# Values estimated by a neural network for real and hypothetical materials (not simulated directly)

According to ML-DFT (r2SCAN), the (1-10) surface of CaZn2AsF12 (P-1) (from the bulk band edges) has an ionization potential of 9.12 eV.
At the ML-DFT (r2SCAN) level, SrRh2Se4(111) surface (P21/m, monoclinic) (from the bulk band edges) shows an ionization potential of 4.84 eV.
At the ML-DFT (r2SCAN) level, the (01-15) surface of Cs2TiTe3O12 (R-3m) (from the bulk band edges) shows an ionization potential of 6.78 eV.
According to ML-hybrid DFT (HSE06), BaPbS2(10-10) surface (P63mc, hexagonal) (from the bulk band edges) has an ionization potential of 4.46 eV.
According to ML-r2SCAN+rVV10, Li2GeTeS2(100) surface (Imm2, orthorhombic) (from the bulk band edges) has an ionization potential of 5.68 eV.
At the ML-DFT (r2SCAN) level, the (11-20) surface plane of scandium carbodiimide (Sc2(CN2)3) (R-3c, rhombohedral) (from the bulk band edges) shows an ionization potential of 7.39 eV.
According to ML-DFT (r2SCAN), C26H36N2O10Zn(201) surface (C2, monoclinic) (from the bulk band edges) has an ionization potential of 5.97 eV.
According to ML-hybrid DFT (HSE06), Tl2Zn2Cr3O12(100) surface (Cmcm, orthorhombic) (from the bulk band edges) has an ionization potential of 7.94 eV.
According to ML-hybrid DFT (HSE06), BaCr2(As2O7)2(011) surface (P-1, triclinic) (from the bulk band edges) has an ionization potential of 8.08 eV.
According to ML-hybrid DFT (HSE06), CaP2(110) surface (P43212, tetragonal) (from the bulk band edges) has an ionization potential of 4.38 eV.
At the ML-r2SCAN+rVV10 level, ordered In0.75Ga0.25P(210) surface (P-43m, cubic) (from the bulk band edges) shows an ionization potential of 5.10 eV.
At the ML-DFT (r2SCAN) level, the (10-1) surface of ErMoO4F (P21/c) (from the bulk band edges) (remark: 4f levels left out) shows an ionization potential of 8.49 eV.